Estimates, from a fitted model

Table. ML-estimated C_11 [GPa].
lithium tetrafluoroaluminate 130
Li0.3Ta0.85Nb0.15S2 160
Rb2OsCl6 21
VCoNi 270
Tb6Nd2Zr6Ta2O29 270
Lu1.99Gd0.01S3 120
CdAgF3 120
HfTiV 140
Cs4ScAg2Br9 26
CaIF 66
TaCo2B2Si 450
Zr4Ga2Fe9Au9 200
PtTmV 200
Ti0.49V0.51 150
Nb3Sn7 160
CsBr0.04I0.96 26
In3Te8 36
Sn3Zn 75
AlZnF5 140
MnOs4Sb12 180
aluminum monosulfide [P-6m2] 130
Fe0.98Si0.02CO3 230
F2 6.3
Fe0.46Ni0.54 240
Ca2ZnF6 130
Cs2MgSbCl6 40
Ir3Sb7 220
Ti2Sb 170
CuCrO0.6Ta1.4 350
Na10K4W2IrO15 90
MnCoPd 190